Approximate values: calculated results with some random noise added.

Note that the approximate DFT-HSE06 binding energy (positive if they attract) (between neutral defects) for the B-Cr pair (B<sub>Si</sub>–Cr<sub>i</sub>) in diamond cubic elemental silicon is about 1.44 eV.
[approximate DFT-HSE06] The binding energy (positive if they attract) (between neutral defects) for the C-C pair (C<sub>As</sub>–C<sub>As</sub>) in zinc blende aluminium arsenide (F-43m, #216) is -0.58 eV.
In this work, the binding energy (positive if they attract) (between neutral defects) for the O-O pair (O<sub>i</sub>–O<sub>i</sub>) in quartz (silicon(IV) oxide) (P3<sub>2</sub>21, #154) at the approximate DFT-HSE06 level is about 1.9 eV.
The approximate DFT-HSE06 value of the binding energy (positive if they attract) (between neutral defects) for the Be-Li pair (Be<sub>Ga</sub>–Li<sub>Ga</sub>) in beta-gallium sesquioxide (C2/m, #12) is 0.51 eV.
The value we adopt for the approximate DFT-HSE06 binding energy (positive if they attract) (between neutral defects) of F on O's site next to interstitial O in HfZrO4 (Pc, an ordered alloy) (remark: the host may rearrange around F_O–O_i(0)) is about 3.0 eV.
As for the As-Li pair (As<sub>N</sub>–Li<sub>i</sub>) in alpha-gallium mononitride, the binding energy (positive if they attract) (between neutral defects) with approximate DFT-HSE06 comes out at about 0.2 eV.
With approximate DFT-HSE06, the binding energy (positive if they attract) (between neutral defects) for the Hf-O pair (Hf<sub>Zr</sub>–O<sub>i</sub>) in monoclinic zirconium(IV) oxide (P2<sub>1</sub>/c, #14) is about -0.21 eV.
